Estimated by a model fitted to DFT

compound	theory	remark	result
trigonal MgI2 (0001)/tetragonal Ba2ZnN2 (001) interface	ML-predicted r²SCAN+rVV10	-	work per unit area to separate the interface into two free surfaces 0.35 J/m²
orthorhombic CuTe (001)/trigonal SrSb2O6 (10-11) interface	ML-predicted r²SCAN+rVV10	this method failed a lab check: work of separation	work per unit area to separate the interface into two free surfaces 0.29 J/m²
orthorhombic NiSi (001)/tetragonal TaAs (001) interface	ML-predicted r²SCAN+rVV10	-	work per unit area to separate the interface into two free surfaces 3.95 J/m²
Fd-3m YIr2(100) on P-3m1 Sm2O2S(01-11)	ML-predicted r²SCAN+rVV10	this method failed a lab check: work of separation	work per unit area to separate the interface into two free surfaces 1.55 J/m²
monoclinic Hf2Te (001)/c-BN (110) interface	ML-predicted r²SCAN+rVV10	this method failed a lab check: work of separation	work per unit area to separate the interface into two free surfaces 1.11 J/m²
P21/m MoTe2(001) on R-3m Ti5Al2C3(0001)	ML-predicted r²SCAN+rVV10	-	work per unit area to separate the interface into two free surfaces 2.29 J/m²
Fd-3m LuRh2(110) on Fd-3m C(100)	ML-predicted r²SCAN+rVV10	this method failed a lab check: work of separation	work per unit area to separate the interface into two free surfaces 3.92 J/m²
P-62m Pd2Ge(10-10) on C2/m Ta2Te3(20-1)	ML-predicted r²SCAN+rVV10	-	work per unit area to separate the interface into two free surfaces 1.14 J/m²
Fd-3m C(111) on R-3m NaYS2(0001)	ML-predicted r²SCAN+rVV10	-	work per unit area to separate the interface into two free surfaces 0.58 J/m²
CsCl-type LiTl (110)/monoclinic Ti8Se3 (001) interface	ML-predicted r²SCAN+rVV10	-	work per unit area to separate the interface into two free surfaces 1.69 J/m²
Cr(110) on Al2SiO5(101) (andalusite structure)	ML-predicted r²SCAN+rVV10	this method failed a lab check: a work of adhesion's change between two substrates	reversible work per unit area to separate the interface into two free surfaces 1.63 J/m²
orthorhombic SrNbO3 (010)/α-NdB3O6 (10-1) interface	ML-predicted r²SCAN+rVV10	this method failed a lab check: work of separation	work per unit area to separate the interface into two free surfaces 1.47 J/m²
CuPd (110)–Ca-terminated CaZrO3 (010) interface	ML-predicted r²SCAN+rVV10	this method failed a lab check: a work of adhesion's change between two substrates	reversible work per unit area to separate the interface into two free surfaces 1.18 J/m²
R-3m Bi(0001) on Fm-3m ZrN(100)	ML-predicted r²SCAN+rVV10	-	work per unit area to separate the interface into two free surfaces 0.91 J/m²
Cmmm Ta5B6(111) on I41/amd Mo2N(001)	ML-predicted r²SCAN+rVV10	-	work per unit area to separate the interface into two free surfaces 3.75 J/m²
cubic Nb3Al2C (100)/rhombohedral AgScO2 (01-12) interface	ML-predicted r²SCAN+rVV10	this method failed a lab check: work of separation	work per unit area to separate the interface into two free surfaces 2.33 J/m²
Pnma ZrGe(110) on P-421c Pd4Se(001)	ML-predicted r²SCAN+rVV10	-	work per unit area to separate the interface into two free surfaces 3.49 J/m²
hexagonal InN (0001)A/trigonal ZrS2 (0001) interface	ML-predicted r²SCAN+rVV10	-	work per unit area to separate the interface into two free surfaces 1.34 J/m²
cubic TiRu (100)/tetragonal SnO (001) interface	ML-predicted r²SCAN+rVV10	this method failed a lab check: work of separation	work per unit area to separate the interface into two free surfaces 1.92 J/m²
cubic LaH2 (111)/monoclinic YTaO4 (010) interface	ML-predicted r²SCAN+rVV10	this method failed a lab check: work of separation	work per unit area to separate the interface into two free surfaces 1.25 J/m²
R-3 Mo3Te4(01-12) on Im-3m Nb(110)	ML-predicted r²SCAN+rVV10	-	work per unit area to separate the interface into two free surfaces 1.88 J/m²
fluorite-type NiSi2 (111)/cubic CsHgF3 (100) interface	ML-predicted r²SCAN+rVV10	this method failed a lab check: work of separation	work per unit area to separate the interface into two free surfaces 2.37 J/m²
orthorhombic ZnSb (010)/orthorhombic MgB7 (010) interface	ML-predicted r²SCAN+rVV10	-	work per unit area to separate the interface into two free surfaces 2.33 J/m²
AuCu3-type TmIn3 (111)/orthorhombic Cu3Sn (100) interface	ML-predicted r²SCAN+rVV10	-	work per unit area to separate the interface into two free surfaces 1.87 J/m²
Pnma Pd3B(001) on P63/mmc Ti2AlN(0001)	ML-predicted r²SCAN+rVV10	-	work per unit area to separate the interface into two free surfaces 4.6 J/m²
monoclinic TaSb2 (10-1)/tetragonal TaO2 (100) interface	ML-predicted r²SCAN+rVV10	-	work per unit area to separate the interface into two free surfaces 0.83 J/m²
C15 YNi2 (110)/monoclinic HfSe3 (10-1) interface	ML-predicted r²SCAN+rVV10	this method failed a lab check: work of separation	work per unit area to separate the interface into two free surfaces 2.85 J/m²
1T-PtTe2 (0001)/hexagonal NiSb (10-11) interface	ML-predicted r²SCAN+rVV10	-	work per unit area to separate the interface into two free surfaces 1.29 J/m²
P42/mnm RuIn3(001) on P63mc CdS(11-20)	ML-predicted r²SCAN+rVV10	-	work per unit area to separate the interface into two free surfaces 1.45 J/m²
Ca (111)–ZnO (11−20) interface	ML-predicted r²SCAN+rVV10	this method failed a lab check: a work of adhesion's change between two substrates	reversible work per unit area to separate the interface into two free surfaces 2.01 J/m²
orthorhombic YSi (111)/cubic ScAl3 (110) interface	ML-predicted r²SCAN+rVV10	-	work per unit area to separate the interface into two free surfaces 1.93 J/m²
hexagonal WC (10-11)/rhombohedral PdCoO2 (01-15) interface	ML-predicted r²SCAN+rVV10	-	work per unit area to separate the interface into two free surfaces 3.53 J/m²